compound; space group; system; method; remark; result
amorphous Y93Sr7 oxide; -; -; ML-r2SCAN+rVV10; a learned potential made the glass; gravimetric density 5.0 g cm⁻³
MnB2O6; #155; -; ML-r2SCAN; -; predicted electronic band gap 0.5 eV
BeTe (100)/RbF (100) heterostructure; -; -; ML-r2SCAN+rVV10 with HSE06 band edges; -; hole barrier from BeTe into RbF 5.2 eV
amorphous As30Sb5Se65; -; -; an ML model of a learned potential; -; specific mass 4.4 g cm⁻³
Hf2ON2; Cmc21; interstitial N; ML-r2SCAN with HSE06 band edges; further charges may be stable; transition level ε(+1/0) measured from the VBM 0.8 eV
ZrGa2 on GaAs(110); -; -; ML-r2SCAN; -; energy per unit interface area 0.9 J/m^2
Cd2Mg2TeS3; #5; -; ML-HSEsol; without LO-TO splitting; highest phonon wavenumber at q = 0 (without LO–TO splitting) 338 1/cm
TaTe2 bilayer; -; -; ML-r2SCAN+rVV10; this method failed a lab check; interlayer separation energy 0.41 J/m^2